formula, space group, theory, result
"P42/ncm AuI(001) on F-43m CdTe(100), fit 2", -, ML-r2SCAN+rVV10 with HSE06 band edges, valence-band offset (AuI minus CdTe) -0.34 eV
Sc4Mg3Al, R-3m, ML-r2SCAN+rVV10, estimated VBM–CBM gap 0.00 eV
La2IrAg, P21/m, ML-DFT-r2SCAN, heat of formation -0.56 eV atom⁻¹
Ca7Ti9PbO26, Immm, ML-DFT-HSE06, high-frequency relative permittivity 5.04